Estimated by a model fitted to DFT

formula	symmetry	system	theory	remark	result
baddeleyite (ZrO2)	-	Ba on Zr's site next to C on O's site	ML-HSE06	shallow levels aren't counted	E(+2/-1) − E_VBM 3.34 eV
diamond	-	Ti_C-Cr_i complex	ML-estimated HSE06	shallow levels aren't counted	E(0/-1) − E_VBM 4.67 eV
beta-Ga2O3	C2/m	Zn on Ga's site next to interstitial O	ML-HSE06	shallow levels aren't counted	transition level above valence band (-1/-3) 3.7 eV
bulk 2H-MoS2	-	Ca on Mo's site next to Ta on Mo's site	ML-estimated HSE06	shallow levels aren't counted	-1/-2 level, VBM-referenced 0.72 eV
4H-SiC	-	first-neighbour pair formed by Pd on the Si sublattice and O occupying one C site	ML-HSE06	shallow levels aren't counted	-1/-2 level relative to the VBM 3.06 eV
θ-Al2O3	C2/m	complex of F in place of one O atom and S on the O site	ML-HSE06	shallow levels aren't counted	ε(+1/-1) − E_V 5.83 eV
zinc-blende ZnSe	-	B_Zn-H_i pair	ML-predicted HSE06	shallow levels aren't counted	transition level above valence band (+2/0) 1.04 eV
monoclinic HfO2	-	Al at a site normally held by Hf immediately neighbouring interstitial Fe	ML-estimated HSE06	shallow levels aren't counted	energy of the +1/0 transition above the valence band top 2.83 eV